Estimated by a model fitted to DFT

ML-estimated r²SCAN+rVV10 run on P63/mmc Zr(10-11) on Pbcn Mo2C(111) finished: work of separation = 4.48 J/m²
ML-estimated r²SCAN+rVV10 run on Pmmn Cu3Sn (100)/P63/mmc Nb2GaC (0001) junction finished: work of separation = 3.79 J/m²
ML-estimated r²SCAN+rVV10 run on P63/mmc MoSe2 (0001)/Cmcm BaPdS2 (010) junction finished: work of separation = 0.43 J/m²
ML-estimated r²SCAN+rVV10 run on P63/mmc Ti2AlC (0001)/P21/m ZrSe3 (001) junction (remark: this method failed a lab check: work of separation) finished: work of separation = 3.13 J/m²
ML-estimated r²SCAN+rVV10 run on P63/mmc Ti2AlN (0001)/Fd-3m LuRh2 (110) junction finished: work of separation = 4.89 J/m²
ML-estimated r²SCAN+rVV10 run on Pnma GeSe(100) on Cmcm BaZnOS(011) finished: work of separation = 0.59 J/m²
ML-estimated r²SCAN+rVV10 run on Im-3m W (111)/Fm-3m Pd (100) junction finished: work of separation = 4.88 J/m²
ML-estimated r²SCAN+rVV10 run on Ru (0001) on top of Na2O (110) (remark: this method failed a lab check: a work of adhesion's change between two substrates) finished: work of separation = 1.24 J/m²